Estimated by a model fitted to DFT

Task: estimate the ML-estimated DFT-HSE06 result for As on Hf's site next to Nb on Hf's site in monoclinic HfO2 (P21/c).
Answer: binding energy Eb (As_{Hf}′′ + Nb_{Hf}′ → (As_{Hf}-Nb_{Hf})′′′, positive = bound) 0.1 eV

Task: estimate the surrogate DFT-HSE06 result for the (As_{In}–Re_{In}) defect complex in zinc-blende indium monophosphide (No. 216).
Answer: binding energy Eb (neutral pair from neutral constituents, positive = bound) 0.29 eV

Task: estimate the estimated DFT-HSE06 result for the (As_{Al}–Li_{Al}) defect complex in corundum (aluminum(III) oxide).
Answer: binding energy Eb (As_{Al}^{••} + Li_{Al}^{•} → (As_{Al}-Li_{Al})^{•••}, positive = bound) -0.05 eV

Task: estimate the estimated DFT-HSE06 result for the (C_{Ga}–Ca_{Ga}) defect complex in beta-gallium sesquioxide (No. 12).
Answer: binding energy Eb (neutral pair from neutral constituents, positive = bound) 4.43 eV

Q: What does ML-predicted DFT-HSE06 give for the (Be_{Si}–In_{Si}) defect complex in 3C-carborundum (No. 216)?
A: The binding energy Eb (Be_{Si}′ + In_{Si}′ → (Be_{Si}-In_{Si})′′, positive = bound) is -0.21 eV.

Task: estimate the estimated DFT-HSE06 result for Ag on Ga's site next to a vacancy of As in zinc-blende GaAs (F-43m).
Answer: binding energy Eb (Ag_{Ga}′′ + Vac_{As}′ → (Ag_{Ga}-Vac_{As})′′′, positive = bound) 0.52 eV

Q: What does ML-predicted DFT-HSE06 give for Cu on B's site next to Sn on B's site in BN (F-43m)?
A: The binding energy Eb (neutral pair from neutral constituents, positive = bound) is 5.11 eV.

Task: estimate the ML-DFT-HSE06 result for the (Li_{Si}–Zr_{Si}) defect complex in sinoite (disilicon dinitride oxide).
Answer: binding energy Eb (Fermi level at the conduction band minimum, positive = bound) -1.15 eV